# Predictions of a model fitted to DFT for materials that may not exist

crystal & symmetry & theory & remark & result \\
\hline
amorphous HfO$_{2}$ with a NbW overlayer & - & ML-r2SCAN & a learned potential made the glass & unrelaxed work of separation 3.05 J m⁻² \\
amorphous SrO-Ta$_{2}$O$_{5}$-SiO$_{2}$ (molar ratio 51.2:25:23.8) & - & ML-HSE06 & a learned potential made the glass & estimated E$_{g}$ (with band tails) 5.05 eV \\
amorphous Y$_{2}$O$_{3}$-doped Bi$_{2}$O$_{3}$ (10 mol% Y$_{2}$O$_{3}$) & - & ML-r2SCAN with HSE06's shift & a learned potential made the glass; this method failed a lab check & estimated optical gap E$_{opt}$ from Tauc extrapolation 2.98 eV \\
TaNi$_{2}$Ga/AlGaSb$_{2}$ (001) & - & ML-r2SCAN & - & interface energy 0.80 J m⁻² \\
La$_{4}$Ni & I4/m, tetragonal & ML-r2SCAN & - & estimated band gap 0.00 eV \\
YAg/InGaAs$_{2}$ (001) & - & ML-r2SCAN & - & interface energy -1.52 J m⁻² \\
SrSnO3/YScO3 on SrTiO3(001) & - & an ML model of a dielectric-dependent hybrid+SOC & this method failed a lab check & conduction-band offset (second layer minus the first layer) 2.96 eV \\
orthorhombic TlF (100) covered by orthorhombic PdS$_{2}$ (001), lattice match 2 & - & ML-r2SCAN+rVV10 with HSE06 band edges & - & valence-band offset (film minus the substrate) 1.13 eV \\
Mn$_{4}$NiRhO$_{12}$ & Pmmm, orthorhombic & ML-r2SCAN+U+rVV10 & - & estimated band gap 0.00 eV \\
amorphous Te$_{45}$As$_{28}$Ge$_{27}$ & - & ML-r2SCAN+rVV10 & a learned potential made the glass & dens. 5.25 g/cm3 \\
AgFe(VO$_{4}$)F & C2/c, monoclinic & ML-r2SCAN+U & - & effective mass of electrons 5.4 m_e \\
RbCoCr2O8 & P-1 & ML-r2SCAN+U & - & effective mass of electrons 4.7 m_e \\